Approximate values from a learned model for real and hypothetical materials (not first-principles results).

* tetragonal Nd2O2Te (I4/mmm, no. 139): ML-r²SCAN εs 20.8
* a-Zr0.64Ta0.27P0.09O2.18: ML-r2SCAN with HSE06's shift (remark: a learned potential made the glass; this method failed a lab check) estimated Tauc band gap 4.93 eV
* tetragonal Au2Se (P43212, no. 96), temperature: 300: ML-r²SCAN Tr(κL)/3 of the isotopically pure material at 300 K (BTE, r2SCAN functional) 0.90 W/m-K
* WNi4 on diamond(001): ML-r²SCAN interfacial energy 3.59 J/m²
* La2O2Te(101) (I4/mmm)/MgTiO3(01-12) (R-3) heterointerface: ML-r2SCAN+rVV10 with HSE06 band edges valence band lineup (film measured from the substrate) 3.12 eV
* Te5S (C2/c), temperature: 300: ML-r2SCAN+rVV10 Tr(κL)/3 of the isotopically pure material at 300 K (BTE, r2SCAN functional) 1.25 W/m-K
* rhombohedral Na2LiRhCl6(11-20) slab (R3, no. 146): ML-r²SCAN ionization potential (IP) 6.80 eV
* a-Si0.49P0.34La0.1Ca0.07O2.05: ML-r2SCAN with HSE06's shift (remark: a learned potential made the glass; this method failed a lab check) estimated Tauc band gap 6.87 eV